Machine-learning estimates, not calculations

2H-MoS2 (P63/mmc), Ga on Mo's site next to interstitial F
functional: ML-HSE
binding energy (positive if they attract) (Ga_Mo(0) + F_i(-1) → Ga_Mo–F_i(-1)): 0.38 eV

alpha-quartz SiO2 (P3221), Ge on Si's site next to interstitial Be
functional: ML-estimated HSE
binding energy (positive if they attract) (Ge_Si(0) + Be_i(0) → Ge_Si–Be_i(0)): 1.34 eV